Estimates for ideal, clean interfaces

NdTe(100) [Fm-3m]/HfIr<sub>3</sub>(100) [Pm-3m] interface / ML-estimated r²SCAN+rVV10 / interface separation energy 3.06 J m-2
K(110) coating on Sn-ended orthorhombic perovskite-structured SrSnO<sub>3</sub>(010) / ML-estimated r²SCAN+rVV10 (remark: this method failed a lab check: a work of adhesion's change between two substrates) / work of interfacial separation per unit area 1.56 J m-2
Sn(100) coating on Pt-ended delafossite-structured PtCoO<sub>2</sub>(0001) / ML-estimated r²SCAN+rVV10 (remark: this method has passed no lab check, and failed one on pairs that react) / work of interfacial separation per unit area 4.09 J m-2
Sr<sub>4</sub>As<sub>2</sub>O(101) [I4/mmm]/GeTe(111) [Fm-3m] interface / ML-estimated r²SCAN+rVV10 / interface separation energy 0.97 J m-2
YGa<sub>2</sub>(0001) [P6/mmm]/TiRu(110) [Pm-3m] interface / ML-estimated r²SCAN+rVV10 / interface separation energy 3.3 J m-2
I-4 ZnGa2Se4(100) on Pna21 CdP2(110) / ML-estimated r²SCAN+rVV10 / interface separation energy 0.27 J m-2
YGa<sub>2</sub>(10-11) [P6/mmm]/Sc<sub>2</sub>C(01-11) [P-3m1] interface / ML-estimated r²SCAN+rVV10 / interface separation energy 2 J m-2
CuS(0001) [P6<sub>3</sub>/mmc]/LaTe(100) [Fm-3m] interface / ML-estimated r²SCAN+rVV10 / interface separation energy 2.19 J m-2
SiTe<sub>2</sub>(0001) [P-3m1]/MoO<sub>2</sub>(100) [P4<sub>2</sub>/mnm] interface / ML-estimated r²SCAN+rVV10 / interface separation energy 0.45 J m-2
TbMg(111) [Pm-3m]/YAlO<sub>3</sub>(110) [Pnma] interface / ML-estimated r²SCAN+rVV10 (remark: this method failed a lab check: work of separation) / interface separation energy 1.98 J m-2
I-4 ZnGa2Te4(100) on Pnma SrZrO3(010) / ML-estimated r²SCAN+rVV10 / interface separation energy 0.44 J m-2
CaF<sub>2</sub>(111) [Fm-3m]/Xe(111) [Fm-3m] interface / ML-estimated r²SCAN+rVV10 / interface separation energy 0.15 J m-2
Ra(110) [Im-3m]/Sn(110) [I4<sub>1</sub>/amd] interface / ML-estimated r²SCAN+rVV10 / interface separation energy 1.55 J m-2
Re(10-10) [P6<sub>3</sub>/mmc]/Ta<sub>4</sub>N<sub>5</sub>(100) [I4/m] interface / ML-estimated r²SCAN+rVV10 / interface separation energy 3.59 J m-2
MoC(11-20) [P-6m2]/PtIn<sub>2</sub>(110) [Fm-3m] interface / ML-estimated r²SCAN+rVV10 / interface separation energy 2.42 J m-2
Pnma ZrGe(001) on R-3c Al2O3(11-23) / ML-estimated r²SCAN+rVV10 (remark: this method failed a lab check: work of separation) / interface separation energy 1.35 J m-2
YCuS<sub>2</sub>(100) [Pnma]/CaWO<sub>4</sub>(101) [I4<sub>1</sub>/a] interface / ML-estimated r²SCAN+rVV10 / interface separation energy 0.74 J m-2
Ti<sub>3</sub>B<sub>4</sub>(001) [Immm]/LaMg<sub>2</sub>(100) [Fd-3m] interface / ML-estimated r²SCAN+rVV10 / interface separation energy 2.1 J m-2
Hf<sub>2</sub>Si(001) [I4/mcm]/PtSb(10-11) [P6<sub>3</sub>/mmc] interface / ML-estimated r²SCAN+rVV10 / interface separation energy 4.15 J m-2
P63/mmc Cd(0001) on Fm-3m NaBr(110) / ML-estimated r²SCAN+rVV10 (remark: this method failed a lab check: work of separation) / interface separation energy 0.3 J m-2
SrSn(111) [Cmcm]/ScAs(100) [Fm-3m] interface / ML-estimated r²SCAN+rVV10 / interface separation energy 0.93 J m-2
R-3m KSmS2(10-14) on Pnma CaH2(001) / ML-estimated r²SCAN+rVV10 / interface separation energy 0.55 J m-2
SnSb<sub>2</sub>Te<sub>4</sub>(0001) [R-3m]/InGaO<sub>3</sub>(0001) [P6<sub>3</sub>/mmc] interface / ML-estimated r²SCAN+rVV10 / interface separation energy 0.24 J m-2
Cr<sub>2</sub>AlC(10-10) [P6<sub>3</sub>/mmc]/TiRu(110) [Pm-3m] interface / ML-estimated r²SCAN+rVV10 / interface separation energy 2.88 J m-2
TiSi<sub>2</sub>(021) [Cmcm]/Rh(111) [Fm-3m] interface / ML-estimated r²SCAN+rVV10 / interface separation energy 4.68 J m-2
P212121 BaSiO3(001) on Pnma Rb2ZnCl4(001) / ML-estimated r²SCAN+rVV10 / interface separation energy 0.46 J m-2
ZrSi<sub>2</sub>(010) [Cmcm]/AgBr(100) [Fm-3m] interface / ML-estimated r²SCAN+rVV10 (remark: this method failed a lab check: work of separation) / interface separation energy 1.61 J m-2
Zr<sub>5</sub>Al<sub>3</sub>C(10-11) [P6<sub>3</sub>/mcm]/Ti<sub>6</sub>Ge<sub>5</sub>(011) [Ibam] interface / ML-estimated r²SCAN+rVV10 / interface separation energy 3.99 J m-2
K<sub>2</sub>Se(111) [Fm-3m]/BaAl<sub>2</sub>O<sub>4</sub>(0001) [P6<sub>3</sub>22] interface / ML-estimated r²SCAN+rVV10 / interface separation energy 1.56 J m-2
Sn(100) coating on Hf-ended orthorhombic perovskite-structured SrHfO<sub>3</sub>(010) / ML-estimated r²SCAN+rVV10 (remark: this method failed a lab check: a work of adhesion's change between two substrates) / work of interfacial separation per unit area 0.71 J m-2
Co<sub>2</sub>FeAl(111) [Fm-3m]/HfO<sub>2</sub>(110) [Fm-3m] interface / ML-estimated r²SCAN+rVV10 (remark: this method failed a lab check: work of separation) / interface separation energy 2.12 J m-2
Os(0001) on SrHfO3(001) (orthorhombic perovskite structure) / ML-estimated r²SCAN+rVV10 (remark: this method failed a lab check: a work of adhesion's change between two substrates) / work of interfacial separation per unit area 1.47 J m-2